Machine-learning estimates, not calculations

- C [Fd-3m], interstitial S diffusion, diamond-cubic, charge -2: surrogate r2SCAN migration barrier 4.03 eV
- rutile TiO$_{2}$ [P4$_{2}$/mnm], interstitial vanadium diffusion, 3+ charge state: estimated DFT-HSE06 migration barrier 0.97 eV
- SiC [P63mc], Ti on C moving with a neighbouring V_C with charge -1, 4H: ML-r2SCAN migration barrier 4.09 eV
- AlN [P63mc], Ni migration by the interstitial mechanism, wurtzite, charge +1: ML-r2SCAN hopping barrier for long-range diffusion 1.06 eV
- La2O3 [P-3m1], vacancy-mediated S diffusion, hexagonal, on O's site, paired with a vacancy of O, charge -2: ML-predicted r2SCAN migration enthalpy 2.83 eV
- BN, interstitially diffusing Pd [0], zinc-blende: ML-r2SCAN migration barrier 1.1 eV
- β-Si3N4, interstitial Zr with charge +4: ML-r2SCAN migration barrier 0.78 eV
- rhombohedral LiTaO3, Fe on interstitial sites carrying total charge +1: ML-predicted HSE06 migration energy 1.19 eV
- Al2O3, Co on interstitial sites with charge +2, θ-phase: surrogate HSE06 migration barrier 0.48 eV
- Si, La substituting Si and migrating via a Si vacancy carrying total charge -2, diamond-cubic: ML-r2SCAN migration energy 2.43 eV
- zinc-blende ZnTe, Hf_Zn-V_Zn pair in the 0 charge state: ML-r2SCAN migration energy 1.46 eV
- HfSiO4 [I41/amd], Ge_int^-2, zircon-type: ML-r2SCAN migration enthalpy 0.76 eV